Compound, Symmetry, Method, Mean linear thermal expansion coefficient at 300 K from r2SCAN [ppm/°C]
CdAg2IF2, R-3m, "ML-r2SCAN+rVV10, quasi-harmonic to first order", 22.9